Estimates for ideal, clean interfaces

With ML-r2SCAN+rVV10, we obtain for a film of Ru(0001) on CuBSe2(103) (remark: this method failed a lab check: work of separation) a work per unit area to separate the interface into two free surfaces of 1.74 J/m2.
Calculations on a film of ZrRh3(111) on Ba5Nb4O15(0001) with ML-r2SCAN+rVV10 (remark: this method failed a lab check: work of separation) yield a work per unit area to separate the interface into two free surfaces of 1.52 J/m2.
Calculations on RuAl(110) in contact with Al2SiO5(101) (andalusite structure) with ML-r2SCAN+rVV10 (remark: this method failed a lab check: a work of adhesion's change between two substrates) yield a reversible work per unit area to separate the interface into two free surfaces of 1.03 J/m2.
With ML-r2SCAN+rVV10, we obtain for Fm-3m Ni(100) on P213 ZrOS(110) (remark: this method failed a lab check: work of separation) a work per unit area to separate the interface into two free surfaces of 2.25 J/m2.
Calculations on Rh(111) in contact with InTaO4(010) (wolframite structure) with ML-r2SCAN+rVV10 (remark: this method failed a lab check: a work of adhesion's change between two substrates) yield a reversible work per unit area to separate the interface into two free surfaces of 1.54 J/m2.
Calculations on a film of CoSi(111) on PtSn2(111) with ML-r2SCAN+rVV10 yield a work per unit area to separate the interface into two free surfaces of 2.15 J/m2.
Calculations on a film of Au(110) on Rb2PtCl6(110) with ML-r2SCAN+rVV10 (remark: this method failed a lab check: work of separation) yield a work per unit area to separate the interface into two free surfaces of 0.45 J/m2.
With ML-r2SCAN+rVV10, we obtain for P21/m Pt6Si5(001) on P-3m1 Ag2F(10-10) a work per unit area to separate the interface into two free surfaces of 1.89 J/m2.
With ML-r2SCAN+rVV10, we obtain for a film of SrMg(100) on InAs(100) (remark: this method failed a lab check: work of separation) a work per unit area to separate the interface into two free surfaces of 2.48 J/m2.
With ML-r2SCAN+rVV10, we obtain for a film of Ti2GaC(0001) on trigonal La2O3(0001) (remark: this method failed a lab check: work of separation) a work per unit area to separate the interface into two free surfaces of 2.21 J/m2.
Calculations on P2/c ScTaO4(010) on P41212 SiO2(001) with ML-r2SCAN+rVV10 yield a work per unit area to separate the interface into two free surfaces of 2.85 J/m2.
Calculations on a film of TiGa3(001) on Mo(110) with ML-r2SCAN+rVV10 yield a work per unit area to separate the interface into two free surfaces of 4.76 J/m2.
Calculations on a film of PdCoO2(0001) on hexagonal Co(0001) with ML-r2SCAN+rVV10 yield a work per unit area to separate the interface into two free surfaces of 4.61 J/m2.
Calculations on a film of Ru4Si3(001) on TaN(10-10) [P-62m] with ML-r2SCAN+rVV10 yield a work per unit area to separate the interface into two free surfaces of 3.91 J/m2.
With ML-r2SCAN+rVV10, we obtain for a film of Ca3V2O8(100) on SnO2(101) a work per unit area to separate the interface into two free surfaces of 1.01 J/m2.
With ML-r2SCAN+rVV10, we obtain for I41/amd CaCrO4(100) on I4/mmm Ba2PbO4(112) a work per unit area to separate the interface into two free surfaces of 0.83 J/m2.